ML-r2SCAN+rVV10 with HSE06 band edges gives a Na3Sb(10-10) [P63/mmc]/AgAlO2(01-12) [R-3m] heterostructure a valence offset (film less substrate) of 2.2 eV.

ML-r2SCAN+rVV10 with HSE06 band edges gives an AlP(110) [F-43m]/SrS(100) [Fm-3m] heterostructure a valence offset (film less substrate) of 0.6 eV.

ML-r2SCAN+rVV10 with HSE06 band edges predicts that a GaS(0001) [P63/mmc]/RbSmO2(0001) [R-3m] heterostructure (remark: 4f levels left out) has a valence offset (film less substrate) of -1.4 eV.

ML-r2SCAN+rVV10 with HSE06 band edges predicts that an AgAlTe2(101) [I-42d]/Si(100) [Fd-3m] heterostructure, fit 3 has a valence offset (film less substrate) of -0.4 eV.

ML-r2SCAN+rVV10 with HSE06 band edges predicts that a ScNiSb(110) [F-43m]/Al2O3(01-12) [R-3c] heterostructure has a valence offset (film less substrate) of 4.7 eV.

ML-r2SCAN+rVV10 with HSE06 band edges predicts that a RbF(100) [Fm-3m]/Ag2SeO4(011) [Fddd] heterostructure has a valence offset (film less substrate) of -2.1 eV.

ML-r2SCAN+rVV10 with HSE06 band edges predicts that a LiH(100) [Fm-3m]/SrP(10-10) [P-62m] heterostructure has a valence offset (film less substrate) of -2.1 eV.

ML-r2SCAN+rVV10 with HSE06 band edges gives a PbTe(100) [Fm-3m]/ZrO2(111) [Fm-3m] heterostructure a valence offset (film less substrate) of 3.1 eV.

ML-r2SCAN+rVV10 with HSE06 band edges gives Fm-3m NiO(100) on P-62m CaAgP(10-10) a valence offset (film less substrate) of -2.4 eV.

ML-r2SCAN+rVV10 with HSE06 band edges predicts that Cmc21 Bi2GeO5(100) on F-43m InP(110) has a valence offset (film less substrate) of -2.1 eV.

ML-r2SCAN+rVV10 with HSE06 band edges gives a NdOBr(001) [P4/nmm]/LaAsTe(001) [Pnma] heterostructure (remark: 4f levels left out) a valence offset (film less substrate) of -3.7 eV.

ML-r2SCAN+rVV10 with HSE06 band edges predicts that a Cu2ZnSiTe4(001) [I-42m]/Mg2Sn(110) [Fm-3m] heterostructure, fit 2 has a valence offset (film less substrate) of -0.5 eV.

ML-r2SCAN+rVV10 with HSE06 band edges gives an AlInN2(010) [Pmc21] [wurtzite (10-10)]/YOF(0001) [R-3m] heterostructure a valence offset (film less substrate) of 1.9 eV.

ML-r2SCAN+rVV10 with HSE06 band edges gives a SiO2(01-11) [P3221]/Zn2SnO4(010) [Imma] [spinel (110)] heterostructure a valence offset (film less substrate) of -1.5 eV.

ML-r2SCAN+rVV10 with HSE06 band edges predicts that R3m RbIO3(11-20) on P-4m2 InGaSb2(100) [zincblende (110)] has a valence offset (film less substrate) of -3.1 eV.

ML-r2SCAN+rVV10 with HSE06 band edges gives a K3As(0001) [P63/mmc]/MoS2(0001) [R3m] heterostructure a valence offset (film less substrate) of 0.8 eV.